| Compound | Space group | Theory | Density [g cm⁻³] |
|---|---|---|---|
| monoclinic Rb2OH2Se | #6 | ML-r2SCAN+rVV10 | 3.3 |
| monoclinic FeMn3Sc5 | #12 | ML-r²SCAN | 4.2 |